In0.4375Al0.5Ga0.0625P–Al0.5Ga0.5As0.4375P0.5625 heterointerface (substrate: GaAs(110))
functional: ML-HSE06+SOC
remark: this method failed a lab check
conduction band offset Ec(Al0.5Ga0.5As0.4375P0.5625) − Ec(In0.4375Al0.5Ga0.0625P): 0.1 eV

Li2CN2 (I4/mmm), interstitial Br, in the growth that favours it most
functional: ML-r²SCAN with HSE06 band edges
remark: further charges may be stable
midgap formation energy: 4.3 eV

Ba2Au4GaSb3 (No. 115)
functional: ML-DFT (r2SCAN)
ħω_p: 3.8 eV

TiMn3C2 (No. 21)
functional: ML-DFT (r2SCAN)
shear modulus G: 99 GPa